Estimates, from a fitted model

# ML-estimated ΔH_f [eV/atom]; ML-estimated melting point [K]; ML-estimated Debye temperature [kelvins]; ML-estimated volume per atom V₀ [Å³]
Cu₂LaPO₆: -2.31 1588 398 12.0
Rb1.9Cs0.1TiCl6: -2.06 832 171 28
Rb₆Na₄H₆O₆: -1.30 698 252 16.9
IrAl₁₂: -0.23 1180 461 16.6
GdO₃Rh: -2.45 2019 414 11.6
LiSb (P6₃/mmc, No. 194): -0.43 801 218 23
RuBr2O: -0.68 696 189 21
HfS: -1.60 2474 342 17.1